MnCo$_{4}$Ru$_{5}$ in P4/m; ML-r²SCAN; bulk modulus 231 GPa